Output of a DFT surrogate for materials that may not exist (not calculations)

Calculations on an IrTe2 contact to 1L-MoSSe (S side down) with ML-r²SCAN+rVV10 yield an unrelaxed work of separation W_sep of 0.32 J m⁻².

Calculations on Na2 Pa1 S3 (space group C2/m) with ML-r²SCAN+rVV10 yield a compression modulus of 44.2 GPa.

With ML-BEEF-vdW, on RPBE's structures, we obtain for the (21-31) surface of FeCoIr3 (space group R3m) a ΔE_ads of H* (DFT, BEEF-vdW) of -0.43 eV.

Calculations on Al18 Ga1 In17 P36 (space group Pm) with ML-r²SCANh yield an estimated E_gap of 2.50 eV.